Estimates, from a fitted model

# ML-estimated bandgap [eV]; ML-estimated formation energy [eV/atom]; ML-estimated volume per atom [Å³/atom]; ML-estimated thermal conductivity [W/(m K)]
Sr4GdB3O10, 5.8 -3.3 13.62 1.53
BeS0.6Se0.4, 3.9 -1.1 15.49 39.8
CdCu2SiO4, 2.1 -1.7 12.02 2.26
Ca2Zn5Si2Cl2O10, 5.0 -2.5 13.91 2.41
In0.69Ga0.31As, 0.59 -0.31 26.2 8.3
Na1.65K1.35BP2, 2.3 -0.48 26.0 2.06
Lu2NiPdO6, 1.6 -2.4 11.05 3.23
BeCl3, 5.1 -1.4 24.4 2.81
Ga0.12Al1.88SiO5, 8.7 -3.3 10.04 7.5
Y2NiMn0.85Co0.15O6, 1.6 -2.8 10.87 2.83
Cu2.09Zn1.02Cd0.04Ge0.95Se4, 1.4 -0.46 21.8 2.91
Ta3ScIr2N12, 1.4 -0.54 10.59 12.5
PrMnO2.99N0.01, 1.2 -3.0 11.99 3.20
Cr(BrO3)2 (P21, No. 4), 2.3 -0.48 16.08 2.06
VZnAgO4, 2.4 -1.8 12.97 1.20
Ba4AlTaO8, 4.2 -3.3 15.92 1.44
Ag2In2SiS6, 2.4 -0.63 22.4 0.72
K2PdBr3.55Cl0.45, 1.7 -1.4 33.1 0.96
HgIn1.9Ga0.1Te4, 1.0 -0.35 33.9 0.89
KCd4In5Te12, 1.3 -0.50 34.6 0.76
KBi3Se5, 0.48 -0.51 29.8 0.70
La2CuPO6, 2.5 -3.0 12.87 2.04
BaIn2S0.2Te3.8, 1.5 -0.9 36.5 0.64
H5PbC2SBr0.99B0.01N6, 3.0 0.02 12.96 1.11
Br6Cs2Se, 2.2 -1.1 34.1 0.498
Rb2SnI5.64Cl0.36, 1.3 -1.1 42.3 0.391
K2AgSnO4, 1.9 -1.5 16.79 2.35
Sr2FeGe2O7, 2.9 -2.4 14.98 2.11
Rh0.8Bi1.2Se3, 0.39 -0.39 23.9 1.07
Sn0.9471Ge0.0499Se (Pnma, No. 62), 0.9 -0.44 26.6 1.22
Mg2As0.3P1.7O7, 7.3 -2.8 11.06 3.54
Sn0.28Ca0.72Se, 1.9 -1.7 26.6 1.41